Machine-learning estimates, not calculations

* cubic In2O3, barium replacing an indium atom next to cadmium in place of one indium atom: ML-predicted HSE06 defect-pair binding energy for Ba_In(0) + Cd_In(0) → Ba_In–Cd_In(0) 0.76 eV
* α-quartz SiO2, phosphorus in place of one silicon atom paired with an iron interstitial: surrogate HSE06 (remark: shallow levels aren't counted) +3/+2 level, VBM-referenced 0.49 eV
* wurtzite GaN (space group P63mc), Li interstitial in the first coordination shell of a single C atom replacing Ga: ML-predicted HSE06 (remark: shallow levels aren't counted) ε(+1/0) − E_V 2.9 eV
* wurtzite AlN, Ta_Al-N_i complex: estimated HSE06 (remark: shallow levels aren't counted) +2/+1 level, VBM-referenced 0.97 eV
* zincite (ZnO), Be on Zn's site next to a vacancy of Zn: ML-HSE06 binding energy of the complex formed via Be_Zn(0) + v_Zn(-2) → Be_Zn–v_Zn(-2) 0.18 eV
* Y2O3 (space group Ia-3), interstitial Cl diffusion, bixbyite, charge -1: ML-predicted HSE06 migration barrier 1.52 eV
* HfZrO4 (space group Pc), 1NN complex of the Ag-on-Hf substitution with a single N atom replacing O, an ordered alloy: surrogate HSE06 binding energy with the Fermi level at the conduction band's bottom -0.48 eV
* zinc-blende InP, Cr interstitial in the first coordination shell of Ge occupying one In site: ML-estimated HSE06 (remark: shallow levels aren't counted) thermodynamic charge transition level (+2/+1) from the valence band 0.66 eV
* ceria (CeO2), Hf substituting for Ce paired with Mg on the Ce site: surrogate HSE06 (remark: shallow levels aren't counted) thermodynamic 0/-2 level above the valence band 1.19 eV
* HfO2 (space group Pca21), vacancy-mediated In diffusion, polar orthorhombic, on Hf's site, paired with a vacancy of Hf, charge -5: ML-estimated HSE06 migration barrier 2.43 eV
* diamond cubic Si (space group Fd-3m), interstitial Cl next to interstitial vanadium (V, which isn't a vacancy): ML-estimated HSE06 association energy for (Cl_i–vanadium_i)^• from Cl_i^• + vanadium_i^× (energy released on pairing) 1.07 eV
* MgO (space group Fm-3m), N_O-Y_Mg complex: ML-estimated HSE06 binding energy (positive if they attract) (between neutral defects) 4.8 eV
* HfSiO4 (space group I41/amd), interstitial arsenic diffusion, zircon-type, charge 0: ML-predicted r2SCAN migration barrier 0.55 eV
* 4H-SiC, extra, interstitial Cu atom next to a N_i interstitial: ML-estimated HSE06 (remark: shallow levels aren't counted) E(+1/0) − E_VBM 1.13 eV
* 2H-WS2 (space group P63/mmc), Cu_i defect in the first coordination shell of Si on the S sublattice: ML-predicted HSE06 binding energy of the complex formed via Si_S(0) + Cu_i(+1) → Si_S–Cu_i(+1) 0.51 eV
* zinc-blende ZnS, 1NN complex of a single C atom replacing Zn with the Ge_Zn substitutional defect: surrogate HSE06 energy lowering upon pairing, C_Zn(-2) + Ge_Zn(0) → C_Zn–Ge_Zn(-2) 0.79 eV
* tetragonal SrTiO3, Li on Sr's site next to S on O's site: ML-HSE06 energy gain upon Li_Sr(0) + S_O(+6) → Li_Sr–S_O(+6) 1.48 eV
* cubic Sc2O3 (space group Ia-3), nearest-neighbor pair of Ti on the Sc site and Ti replacing a Sc atom: estimated HSE06 (remark: shallow levels aren't counted) ε(0/-1) − E_V 4.89 eV
* β-Ga2O3, 1NN complex of substitutional Cl on the O site with Nb at a site normally held by Ga: surrogate HSE06 (remark: shallow levels aren't counted) energy of the +3/+2 transition above the valence band top 2.39 eV
* CdTe (space group F-43m), vacancy-mediated copper diffusion, zinc-blende, on Cd's site, paired with a vacancy of Cd, charge -2: estimated r2SCAN energy barrier for diffusion (excluding formation) 1.27 eV
* C (space group Fd-3m), Ga_C-F_i pair: surrogate HSE06 pair binding energy at total charge -1 1.02 eV
* zinc-blende GaAs (space group F-43m), barium replacing a gallium atom next to substitutional tantalum on the gallium sublattice: ML-HSE06 complex binding energy for total charge +1 0.69 eV
* diamond-cubic Ge (space group Fd-3m), extra Mn atom between lattice sites and the In-on-Ge substitution on neighbouring sites: ML-predicted HSE06 charge-conserving binding energy for In_Ge(-1) + Mn_i(+2) → In_Ge–Mn_i(+1) 0.83 eV
* quartz-type GeO2, Ga_O substitution paired with S substituting for O: surrogate HSE06 binding energy of the +1 complex 1.17 eV
* ZrO2 (space group P42/nmc), migration of interstitial yttrium, tetragonal, charge +3: ML-r2SCAN energy barrier for diffusion (excluding formation) 2.4 eV
* beta-Si3N4, single Te atom replacing N as a nearest neighbour of Sn occupying one Si site: surrogate HSE06 binding energy with pair and constituents neutral 1.2 eV
* zinc-blende GaP, interstitial Hf atom in charge state 0: ML-HSE06 activation energy for migration 1.62 eV
* fluorite CaF2, sulfur substituting for fluorine next to interstitial oxygen: ML-estimated HSE06 (remark: shallow levels aren't counted) E(+4/+3) − E_VBM 0.54 eV
* rutile TiO2, 0 state of the Fe interstitial: ML-r2SCAN rate-limiting migration barrier 0.58 eV
* rutile SnO2 (space group P42/mnm), complex of Hf substituting for Sn and an O_Sn substitution: ML-HSE06 binding energy (positive if they attract) (Fermi level at the valence band's top) 0.53 eV
* In0.5Ga0.5As, with In and Ga in alternate (001) planes (the real alloy is mostly random), Mg_Ga substitution next to sodium substituting for gallium: ML-estimated HSE06 binding energy associated with Mg_Ga(-1) + Na_Ga(-2) → Mg_Ga–Na_Ga(-3) -0.62 eV
* orthorhombic Si2N2O, Mo on interstitial sites carrying total charge 0: ML-HSE06 migration enthalpy 0.74 eV